# Neural-network predictions for materials that may not exist (not first-principles results)

orthorhombic BiCu3Se3 (space group P212121) was studied in ML-r2SCAN, where its mean electron mass equals 0.65 electron masses.
Within ML-r2SCAN, a tetragonal ordered Hf0.5Zr1.5Rh(110) slab (space group P4mm) is found to have a work function of 3.88 eV.